Surrogate-model predictions

With estimated HSE06, we obtain for the nearest-neighbour pair of one Li atom in an interstitial position and the O vacancy in theta-Al2O3 a pair binding energy for a Fermi level at the conduction band's bottom of 1.27 eV.

With estimated HSE06, we obtain for substitutional Zn on the Ga site and I substituting for O side by side in β-Ga2O3 a binding energy (attraction positive) for I_O(+1) + Zn_Ga(-1) → I_O–Zn_Ga(0) of 0.94 eV.